Estimates, from a fitted model

For each compound: ML-estimated band gap [eV]; ML-estimated electronic dielectric constant; ML-estimated average volume per atom [Å³]
Cs₂EuAgSe₄ (cesium europium silver selenide) = 1.1 6.2 32.8
CeGeBO₅ (P3₁) = 3.9 3.20 11.87
Sr₃YYbSe₆ (strontium yttrium ytterbium selenide) = 1.9 5.6 27.8
Co₀.₉₄Fe₀.₀₆O (cobalt iron oxide) (Fm3̄m) = 2.8 5.4 9.70
GeSbS₃ = 1.9 8.4 24.3
Ir₀.₀₁Ru₀.₉₉Se₂ (iridium ruthenium selenide) = 0.9 15.3 17.33